Source of all values: a machine-learned model estimating the named method's output, not calculations or measurements. Some random noise has been added.

For a system consisting of Ni(111) on Bi2O3(-101) (bismite structure) with 1.2e15 atoms/cm² of O between them (remark: this method failed a lab check: a work of adhesion's change between two substrates), the ML-r2SCAN+rVV10 work of separation after relaxation is 0.68 J/m².
Our ML-r2SCAN estimate of the relaxed work of separation (impurity left on the energetically preferred surface) for the Sn(100)/TaN(11-20) (ε-TaN structure) interface after the addition of 1.3e15 S atoms per square centimetre (remark: not checked against measurements) is about 0.0 J/m².
With exchange and correlation described by ML-r2SCAN+rVV10, the work of separation (relaxed, with the impurity staying on whichever surface gives the lower energy) for a film of Re(0001) on ZnO(10-10) (wurtzite structure) with Cl at a coverage of 0.67 ML at the interface (remark: this method failed a lab check: a work of adhesion's change between two substrates) is 0.5 J/m².
The value we adopt for the ML-r2SCAN+rVV10 relaxed adhesion energy (work per area to split the interface, minimized over which surface keeps the impurity) of the Ru(0001)/SrF2(111) (fluorite structure) interface with 0.56 ML of S (remark: this method failed a lab check: a work of adhesion's change between two substrates) is 0.3 J/m².
